ML-r2SCAN+U+rVV10 shifted to the HSE06 gap gives SnPb3F16 (C2/c) a n(0) of 1.64.